# Values estimated by a neural network for materials that may not exist

monoclinic CaRh2(P2O7)2 (P2/c) by ML-HSE06 -> predicted band gap 3.41 eV
orthorhombic Bi2InO6 (Pnnm) by ML-r2SCAN -> plasma frequency 2.16 eV
Cu(001) on MgAl2O4(001) (spinel structure) by ML-r2SCAN+rVV10 with HSE06 band edges -> electron barrier 3.08 eV
Ga2AsSb(001)/V3Si interface by ML-r2SCAN -> interface energy 0.98 J/m²